| Crystal | Symmetry | Case | Method | Remark | Result |
|---|---|---|---|---|---|
| I4/mmm La2BiO2(101) on I4/m Hf5Te4(110) | - | - | ML-r2SCAN+rVV10 | this method failed a lab check | work of separation 1.0 J/m² |
| (010) Cs2KNpO5 surface | Immm, No. 71 | from the bulk band edges | ML-HSE | - | ionization energy 4.4 eV |
| glassy Ti0.81Ge0.19O2 | - | - | ML-r2SCAN+rVV10 | a learned potential made the glass | Young's modulus 107 GPa |
| Y3In4Sb6Se12 | P-1, No. 2 | - | ML-r2SCAN+rVV10 | - | bulk modulus 33 GPa |
| Sc8P3NS4 | R-3m | - | ML-r²SCAN | - | phonon-limited resistivity at 300 K 25 μΩ cm |
| MgSnP2 | Pca21 | (010) surface | ML-r²SCAN | - | ionization energy 5.6 eV |
| ZnAlSbTe | R3m | Al vacancy, in the growth that favours it most | ML-r2SCAN+rVV10 with HSE06 band edges | further charges may be stable | formation energy with Fermi level in mid gap 1.9 eV |
| CdIn4As4S | R3m, No. 160 | fluorine-for-sulfur substitution, at the defect's most favorable μ limit | ML-r2SCAN+rVV10 with HSE06 band edges | further charges may be stable | formation energy with Fermi level in mid gap 0.7 eV |